IrRh₂ (No. 225), (110)-oriented surface by an ML model of the study of adsorption in HSE06+D4 (starting from r2SCAN's structures) → HSE06+D4 adsorption energy of carbon 1.38 eV
hexagonal BeO(101̄0)/tetragonal CdZnTe₂(100) [zincblende (110)] by ML-r2SCAN+rVV10 with HSE06 band edges → VBO (BeO − CdZnTe₂) -3.29 eV
RbW6Se7 (R-3), (10-11) surface by ML-DFT-r2SCAN → E_ads(C) from r2SCAN 3.31 eV
B₃BaFrO₆ (No. 150) by ML-DFT-r2SCAN → mh* 3.00 m₀
hexagonal ZnO(112̄0)/cubic TiC(100) interface by ML-r2SCAN+rVV10 (remark: this method failed a lab check) → work of separation W_sep 1.90 J m⁻²
MgNiO₇Sb₂ (No. 46) by ML-r2SCAN+rVV10 → shear modulus 96 GPa
Li2AgAs (Cmcm) by ML-DFT-r2SCAN → ε∞ 11.7
Zn2Al2Se5 (C2) by ML-DFT-HSE06 → ε∞ 5.63
Ge (R-3m), (0001) surface by ML-DFT-r2SCAN → work function Φ 4.73 eV
non-crystalline 65.5SnO₂–11.5In₂O₃–19.5SiO₂–3.4Al₂O₃ (mol%) by ML-r2SCAN+rVV10 (remark: a learned potential made the glass) → per-atom formation energy -2.02 eV/atom
amorphous Y82Na18 oxynitride with 50% N by ML-r2SCAN+rVV10 (remark: a learned potential made the glass) → density (d) 4.68 g cm⁻³
junction between Ca₀.₅Pb₀.₅Zr₀.₅Hf₀.₅O₃ and SrHfO₃, (001) orientation, at the in-plane lattice constant of Y₀.₅Bi₀.₅LuO₃ by an ML model of a dielectric-dependent hybrid with spin–orbit coupling (remark: this method failed a lab check) → VBO (Ca₀.₅Pb₀.₅Zr₀.₅Hf₀.₅O₃ − SrHfO₃) 1.41 eV
junction between NaNbO₃ and NaTaO₃, (001) orientation, at the in-plane lattice constant of NdGaO₃ by an ML model of a dielectric-dependent hybrid with spin–orbit coupling (remark: this method failed a lab check) → CBO (NaTaO₃ − NaNbO₃) 0.75 eV
Ba4Rh3Cu (Pmm2), (120) surface by ML-DFT-r2SCAN → work function Φ 2.28 eV
HfGeVO6 (P3) by ML-r2SCAN+U and HSE06 → static dielectric constant ε0 28.2
As₂InNaRb₂ (No. 11), V_Na defect, under the most favorable growth conditions for the defect by ML-r2SCAN with HSE06 band edges (remark: further charges may be stable) → formation energy for EF in the middle of the band gap 0.55 eV
Cr(110)/K-ended KMgF₃(001) (cubic perovskite structure) by ML-r2SCAN+rVV10 with HSE06 band edges → n-SBH 4.28 eV
GeO₅Ti₂ (No. 35) by ML-DFT-r2SCAN → incompressibility 114 GPa
B₄LaW (No. 191) by ML-DFT-r2SCAN → shear modulus 175 GPa
monoclinic V₂O₅(001)/rutile RuO₂(101) interface by ML-r2SCAN+rVV10 (remark: this method failed a lab check) → work of separation W_sep 0.75 J m⁻²
non-crystalline 81.7SiO₂–11.8Al₂O₃–6.5Y₂O₃ (mol%) by ML-DFT-r2SCAN (remark: a learned potential made the glass) → ΔE_form -3.04 eV/atom
Ge₂Ni (No. 64), interchange of one Ge atom and one Ni atom, charge: 0 by ML-DFT-r2SCAN → formation energy of a close antisite pair 1.68 eV
BaGaF5 (P212121), S on F's site by ML-r2SCAN with HSE06 band edges (remark: further charges may be stable) → acceptor ionization energy (0/-1) 4.18 eV
trigonal Ge₂Sb₂Te₅(0001)/tetragonal SrMoO₄(001) by ML-r2SCAN+rVV10 with HSE06 band edges → VBO (Ge₂Sb₂Te₅ − SrMoO₄) 3.52 eV
CuMn₂Pt₉ (No. 123) by ML-DFT-r2SCAN → shear modulus 87 GPa
bilayer LiAuI4O12 by ML-r2SCAN+rVV10 (remark: this method failed a lab check) → ideal work of separation 0.643 J m⁻²
P-3m1 Pr2O2Se(0001) on P-3m1 BaMg2P2(0001) by ML-r2SCAN+rVV10 (remark: this method failed a lab check) → work of separation W_sep 1.02 J m⁻²
C₂Cs₄F₅LaSr₃ (No. 8), F vacancy migration, ion charge: -1, path: the easiest by ML-r2SCAN on a learned potential's paths → activation energy for migration 1.09 eV
zinc blende NY, (210)-oriented surface by ML-DFT-r2SCAN → ionization potential 2.82 eV
Li₂NbSe₅SrTa (No. 2) by ML-r2SCAN+D4 → formation energy per atom -1.34 eV/atom
Co₅Nb₃ (No. 55) by ML-DFT-r2SCAN → incompressibility 197 GPa
YAg on ZnS(001) by ML-r2SCAN with HSE06 band edges (remark: this method failed a lab check) → n-SBH 0.77 eV